Values estimated by a neural network for known or invented materials

compound & space group & system & functional & remark & result \\
\hline
ZrC(001) (rock salt type)–Pt(001) interface & - & - & ML-r2SCAN+rVV10 & this method failed a lab check & W_sep 3.69 J/m² \\
ZrTi2Rh & P4/mbm & - & ML-DFT (r2SCAN) & - & Drude plasma energy ħΩ_p 3.30 eV \\
Li(110) (Im3̄m)/AlInAs₂(100) (P4̄m2) [zincblende (110)] interface, lattice match 2 & - & - & ML-r2SCAN+rVV10 & this method failed a lab check & W_sep 1.61 J/m² \\
hexagonal Ir₅ScCsSi₂ & No. 189 & (101̄0) facet & ML-RPBE & - & DFT (RPBE) adsorption energy for S* -1.92 eV \\
LiCuGaAlS4 & I-4 & - & ML-DFT (r2SCAN) & - & hole effective mass m_p* 2.31 m0 \\
tetragonal PdNa₂Ge₅S₁₂ & No. 140 & (100) facet & ML-DFT (r2SCAN) & - & γ_surf 0.11 J/m² \\
rhombohedral Bi₂Se₂S & No. 160 & S-site N & ML-hybrid DFT (HSE06) & further charges may be stable & (+1/0) donor level above the valence band 0.07 eV \\
BaB₂Se₆(001) (Cmce)/ZrO₂(100) (Pca2₁) heterojunction & - & - & ML-r2SCAN+rVV10 with HSE06 band edges & - & valence band offset of BaB₂Se₆ with respect to ZrO₂ 2.30 eV \\